A fitted model's guesses for materials that may not exist (not first-principles results):

ML-r²SCAN+rVV10 with HSE06 band edges predicts that cubic PbSe(110) with a 4H-CdBr2(0001) [4H polytype] overlayer, coincidence cell 3 has a barrier height for holes going from CdBr2 to PbSe of -3.30 eV.

ML-r²SCAN+rVV10 with HSE06 band edges gives interstitial H in trigonal LiTlZnSe2 (lithium thallium zinc selenide) (space group P3m1, No. 156) (in the growth that favours it most) (remark: further charges may be stable) a defect formation enthalpy with the Fermi energy at midgap of 1.62 eV.

ML-r²SCAN+rVV10 gives monoclinic C5H5Tl2Br2NS (space group P21/c, No. 14) an electron band mass of 2.07 m0.

ML-r²SCAN+rVV10 predicts that a film of Pd(111) on MgO(110) (rock salt type) (remark: this method failed a lab check) has an ideal work of separation (W_sep) of 1.96 J m⁻².

ML-r²SCAN gives triclinic LaYCo2O6 (lanthanum yttrium cobalt oxide) (space group P-1, No. 2) an electronic part of the relative permittivity (εel) of 7.76.

ML-r²SCAN gives a neutral Ge vacancy in Ag2ZnGeSe4 (space group I-42m) (Ge-rich) a defect formation energy of 2.98 eV.

ML-r²SCAN+rVV10 gives tetragonal Ba2ZrBr (barium zirconium bromide) (space group I41/amd, No. 141) an estimated band gap of 0.00 eV.

ML-r²SCAN+rVV10 predicts that trigonal RbEu2Cl6 (rubidium europium chloride) (space group P-31m, No. 162) has a bulk modulus B0 of 18.9 GPa.

ML-r²SCAN predicts that hexagonal Au3Co10Mg6Mn2Pt3 (0001) (space group P63/mmc, No. 194) has a work function Φ of 4.17 eV.

ML-r²SCAN+U predicts that monoclinic Ca6O24Pt7Sr2Ti (space group Cc, No. 9) has an estimated band gap of 1.45 eV.

ML-r²SCAN predicts that orthorhombic ordered FeCu2Te1.5S1.5 (space group Imm2, No. 44) has a ħω_p of 1.62 eV.

ML-r²SCAN+rVV10 gives glassy In9Te6Se76S9 (at.%) (remark: a learned potential made the glass) a density (d) of 4.47 g/cc.

ML-r²SCAN predicts that the (104) surface of YMoSi2 (space group Pnma) has a surface energy σ of 1.69 J m⁻².

ML-HSE gives monoclinic CuMn2O5 (copper manganese oxide) (space group C2/c, No. 15) an estimated band gap of 2.13 eV.

ML-r²SCAN+rVV10 gives bilayer VTe(TeH)2 (remark: this method failed a lab check) an interfacial work of separation of 0.326 J m⁻².

ML-r²SCAN+D3 predicts that glassy Ge28Se60S12 (at.%) (remark: a learned potential made the glass) has an energy of formation of -0.17 eV per atom.

ML-r²SCAN+U and HSE06 gives monoclinic La11Mn7Fe8O36 (lanthanum manganese iron oxide) (space group C2/m, No. 12) an electronic part of the relative permittivity (εel) of 5.52.

ML-r²SCAN predicts that tetragonal HfTi5Mn4In intermetallic (space group P4/mmm, No. 123) has a ħω_p of 3.24 eV.

ML-r²SCAN gives Fe-doped Cu at 600 K a free energy change per solute atom on segregation from the bulk to grain boundaries of -0.15 eV.

ML-r²SCAN+rVV10 gives rutile-type IrO2(100)/hexagonal WSe2(0001) (remark: this method failed a lab check) a separation work of 0.44 J m⁻².

ML-HSE06 on a learned potential's paths predicts that Rb vacancy diffusion in hexagonal RbYS2 (rubidium yttrium sulfide) (space group P63/mmc, No. 194) (ion charge: 1, path: the easiest) has an activation barrier for hopping of 0.55 eV.

ML-r²SCAN gives glassy (Al2O3)0.653(SiO2)0.347 (remark: a learned potential made the glass) an energy of formation of -3.07 eV per atom.

ML-r²SCAN gives VSb2 deposited on AlGaAs2(001) a specific interfacial energy of 0.86 J m⁻².

ML-r²SCAN with HSE06 band edges gives a native Se interstitial in trigonal Gd2O2Se (space group P-3m1, No. 164) (remark: further charges may be stable) a transition level ε(0/-1) measured from the VBM of 1.94 eV.

ML-r²SCAN predicts that hexagonal Hf6PdBi2 intermetallic (space group P-62m, No. 189) has a ħω_p of 3.28 eV.

ML-HSE predicts that glassy (Al2O3)0.5(SiO2)0.387(La2O3)0.113 (remark: a learned potential made the glass) has an estimated energy gap including band tails of 5.49 eV.

ML-r²SCAN+rVV10 predicts that C20H32Cl2MnN4O12 (space group P-1) has a ΔHf of -0.49 eV per atom.

ML-r²SCAN+rVV10 gives monolayer MoS2 on NbSe2 a work of separation without relaxation of 0.30 J m⁻².

ML-r²SCAN+rVV10 with HSE06 band edges gives 1L WSSe (Se side down) on a Nb2CS2 electrode (remark: this method failed a lab check) an n-type Schottky barrier height of 1.97 eV.

ML-r²SCAN+rVV10 with HSE06 band edges predicts that body-centered cubic Ta(100) on chalcopyrite CaGeN2(001) (remark: this method failed a lab check) has an n-type Schottky barrier height of 1.70 eV.

ML-HSE predicts that trigonal BaCaInLi2P2Sb (space group P3m1, No. 156) has an estimated band gap of 0.93 eV.

ML-r²SCAN gives the (011) surface plane of orthorhombic Co2GaS3 (cobalt gallium sulfide) (space group Pnma, No. 62) a surface energy σ of 0.63 J m⁻².